Values estimated by a neural network for possibly hypothetical materials (not first-principles results):

AuInSr2 (P21/m), (010) facet
functional: an ML model of the study of adsorption in HSE06 (starting from r2SCAN's structures)
ΔE_ads(CO) at the HSE06 level: -0.85 eV

amorphous As37Sb7Se56 (at.%)
functional: ML-r2SCAN+D3
remark: a learned potential made the glass
energy of formation (E_form): -0.04 eV/atom

KLaO4Si (Pnma)
functional: ML-r²SCAN
G: 37.3 GPa

Ag2InTe3 (Cc), (010) facet
functional: ML-r2SCAN+rVV10
surface formation energy: 0.39 J m⁻²

Pm-3m Sr3BiN(110) on P-3m1 CaMg2N2(0001)
functional: ML-r2SCAN+rVV10 with HSE06 band edges
valence band offset (film relative to the substrate): 1.34 eV

junction between In0.375Al0.0625Ga0.5625As0.125Sb0.875 and InAlAs (In fraction 0.8125) grown on In0.25Al0.75Sb(001)
functional: ML-HSE06+SOC
remark: this method failed a lab check
conduction band offset (second layer relative to the first layer): -0.41 eV

Pa2ThSnN4 (P3m1)
functional: ML-r²SCAN
enthalpy of formation: -1.57 eV/atom

Zr (0001) on top of GeO2 (100) (rutile structure)
functional: ML-r2SCAN+rVV10
remark: this method failed a lab check
ideal work of separation (W_sep): 4.68 J m⁻²